Machine-learning estimates, not calculations

ML-estimated HSE06 gives Sc on Hf's site next to W on Zr's site in HfZrO4 [Pc] (an ordered alloy) an association energy ((Sc<sub>Hf</sub>-W<sub>Zr</sub>)<sup>-</sup> formed from Sc<sub>Hf</sub><sup>-</sup> + W<sub>Zr</sub><sup>0</sup>, energy released on pairing) of 0.06 eV.